Learned estimates of DFT results (not simulated directly).

[ML-r²SCAN] ordered TiSn0.25Si0.75 in P21/m, Sn/Si site exchange, charge: 0: energy cost of swapping two nearby atoms = 0.62 eV
[ML-r²SCAN] Na2HgGeS4 in I-4, Na/Hg site exchange, charge: 0: energy cost of swapping two nearby atoms = 0.56 eV
[ML-r2SCAN+U] Si2MoO6 in P42/mnm, Mo/Si site exchange, charge: 0: energy cost of swapping two nearby atoms = 0.43 eV
[ML-r²SCAN] CaMgGe in P4/nmm, Ca/Mg site exchange, charge: 0: energy cost of swapping two nearby atoms = 1.83 eV
[ML-r²SCAN] AlV3Cu6Ag5Pd18 in P-6m2, Pd/V site exchange, charge: 0: energy cost of swapping two nearby atoms = 0.17 eV
[ML-r²SCAN] Sc3MgBa in Pm-3m, Sc/Mg site exchange, charge: 0: energy cost of swapping two nearby atoms = 0.43 eV
[ML-r²SCAN] Pt2IrGe in Fm-3m, Pt/Ir site exchange, charge: 0: energy cost of swapping two nearby atoms = -0.12 eV
[ML-r²SCAN] Al7In8FeO24 in P2, Al/In site exchange, charge: 0: energy cost of swapping two nearby atoms = 0.29 eV
[ML-r2SCAN+rVV10] NbTeSe in P63mc, Se/Te site exchange, charge: 0: energy cost of swapping two nearby atoms = 0.09 eV
[ML-r²SCAN] Zr3SiO8 in I-42m, Zr/Si site exchange, charge: 0: energy cost of swapping two nearby atoms = 1.74 eV
[ML-r²SCAN] Nb3Co2Ir in P4/mmm, Co/Ir site exchange, charge: 0: energy cost of swapping two nearby atoms = -0.14 eV
[ML-r²SCAN] BaZn2Si2 in I4/mmm, Si and Zn on each other's sites, charge: 0: energy cost of swapping two nearby atoms = 0.49 eV